Estimated by a model fitted to DFT

Formula	Space group	System	Method	Remark	Result
polar orthorhombic HfO2	-	first-neighbour pair formed by Li on the Hf sublattice and the W_Hf substitutional defect	surrogate HSE06	shallow levels aren't counted	charge transition level (+1/-1) below the conduction band minimum 4.76 eV
β-Ga2O3	C2/m	Li on Ga's site next to interstitial Cu	ML-estimated HSE06	shallow levels aren't counted	transition level below conduction band (+2/+1) 3.8 eV